Machine-learning estimates, not calculations

{"formula": "Mo (100) on LaRhO₃ (001)", "xc": "estimated r2SCAN+rVV10", "remark": "this method failed a lab check: work of separation", "separation work [J m-2]": 4.41}
{"formula": "R-3m PdCoO2(0001) on Pm-3n Nb3Te(111)", "xc": "estimated r2SCAN+rVV10", "separation work [J m-2]": 4.78}
{"formula": "Nb (110) on Cr₅B₃ (001)", "xc": "estimated r2SCAN+rVV10", "separation work [J m-2]": 5.34}
{"formula": "W₂B (001) on RuGa₂ (001)", "xc": "estimated r2SCAN+rVV10", "remark": "this method failed a lab check: work of separation", "separation work [J m-2]": 4.58}
{"formula": "ZnTe (110) on CdSnAs₂ (101)", "xc": "estimated r2SCAN+rVV10", "separation work [J m-2]": 0.51}
{"formula": "Cd (0001) on TaC (110) (rock salt type)", "xc": "estimated r2SCAN+rVV10", "remark": "this method has passed no lab check, and failed one on pairs that react", "ideal work of separation (W_sep) [J m-2]": 2.28}
{"formula": "Pt (110) on NbRh₃ (111)", "xc": "estimated r2SCAN+rVV10", "separation work [J m-2]": 4.39}
{"formula": "Al (111) on NaCl (110) (rock salt type)", "xc": "estimated r2SCAN+rVV10", "remark": "this method failed a lab check: a work of adhesion's change between two substrates", "ideal work of separation (W_sep) [J m-2]": 0.35}
{"formula": "Pd₂B (101) on Sc₅Si₃ (101̄0)", "xc": "estimated r2SCAN+rVV10", "separation work [J m-2]": 3.4}
{"formula": "Co(0001) on Ga2O3(010) (β-gallia structure)", "xc": "estimated r2SCAN+rVV10", "remark": "this method failed a lab check: a work of adhesion's change between two substrates", "ideal work of separation (W_sep) [J m-2]": 2.11}
{"formula": "LaSe (100) on HoS (100)", "xc": "estimated r2SCAN+rVV10", "separation work [J m-2]": 0.88}
{"formula": "Pnma PdSi(011) on P63/mmc NbSe2(0001)", "xc": "estimated r2SCAN+rVV10", "separation work [J m-2]": 1.04}
{"formula": "Os (0001) on BaF₂ (110) (fluorite type)", "xc": "estimated r2SCAN+rVV10", "remark": "this method failed a lab check: a work of adhesion's change between two substrates", "ideal work of separation (W_sep) [J m-2]": 0.48}
{"formula": "SrGa₄ (101) on GdSb (100)", "xc": "estimated r2SCAN+rVV10", "separation work [J m-2]": 1.31}
{"formula": "Cmcm Nb2B3(111) on Fm-3m Ca(111)", "xc": "estimated r2SCAN+rVV10", "separation work [J m-2]": 2.28}
{"formula": "LaTe (100) on Li (110)", "xc": "estimated r2SCAN+rVV10", "separation work [J m-2]": 0.73}